Values estimated by a neural network for materials that may not exist (not calculations).

| Formula | Symmetry | System | Method | Remark | Result |
|---|---|---|---|---|---|
| barium monoferrite | Cmc21, #36 | - | ML-r2SCAN+U | without LO-TO splitting | highest-frequency Γ mode without LO–TO splitting 770 cm⁻¹ |
| YbYCoTc2 | Cmm2 | - | ML-r²SCAN | - | heat of formation 0.0 eV per atom |
| Zn2NiO2N | Cmc21, #36 | O on the N site | ML-DD-RSH-CAM | further charges may be stable | (+/0) charge transition level above the VBM 1.8 eV |
| Ca2BiZnO5 | Cmc21, #36 | Ca_i migration, ion charge: 2, path: the easiest | ML-HSE06 on a learned potential's paths | - | migration energy 0.6 eV |
| NbTe3 | P21/m | - | ML-GGA-PBEsol | - | resistivity ρ at 300 K 95 uOhm cm |
| largely disordered CdCa electrode on HfSiO4 | - | - | ML-r²SCAN | a learned potential made the glass; this method failed a lab check | effective workfunction Φ_eff 3.6 eV |
| K2PtCl6(100) [Fm-3m] contacted by YSb(100) [Fm-3m] | - | - | ML-r2SCAN+rVV10 with HSE06 band edges | this method failed a lab check | Schottky barrier Φ_n 0.5 eV |
| InNi5SbPd5 | P-3m1, #164 | (10-10) surface plane | ML-r²SCAN | - | electron work function 4.6 eV |
| KTaO3/SrTi0.75Ge0.25O3 on AgNbO3(001) | - | - | an ML model of a dielectric-dependent hybrid + SOC | this method failed a lab check | E_c(second layer) - E_c(first layer) 0.2 eV |
| GdSiO3 | Pnma, #62 | vacancy-mediated Gd self-diffusion, ion charge: 3, path: the easiest | ML-r2SCAN+U on a learned potential's paths | - | migration energy 3.5 eV |
| melt-quenched amorphous ZrO2-Ta2O5-HfO2 (17 mol% Ta2O5 and 11.7 mol% HfO2, balance ZrO2) | - | - | ML-r2SCAN+rVV10 | a learned potential made the glass | elastic modulus 127 GPa |
| TlCoF6 | R-3, #148 | (12-32) surface plane, from the bulk band edges | ML-r²SCAN | - | ionization energy 10.0 eV |
| Tl2PdF4 | P3221, #154 | (01-11) surface plane | ML-r2SCAN+rVV10 | - | ionization energy 5.7 eV |
| Zr2Th | P63/mmc, #194 | - | ML-PBEsol + SOC | - | resistivity ρ at 300 K 55 uOhm cm |
| Sr2Lu2O5 | Pbam, #55 | Sr/Lu site exchange, charge: 0 | ML-r²SCAN | - | total energy change on exchanging the positions of two nearby atoms 1.4 eV |
| Li3PO4(110) covered by Na(110) | - | - | ML-r2SCAN+rVV10 | this method failed a lab check | separation work 0.3 J/m2 |